Rough figures, taken from calculations and perturbed at random

- monoclinic HfO2, lanthanum atom occupying a hafnium site next to tungsten in place of one hafnium atom: approximate HSE06 (remark: some electrons of La_Hf–W_Hf(-4) may be the host's own) E(-2/-4) − E_VBM 5.53 eV